{"compound": "YScAl2(001)", "space_group": "P4/mmm, no. 123", "method": "ML-r2SCAN", "E_vac − EF [eV]": 3.27}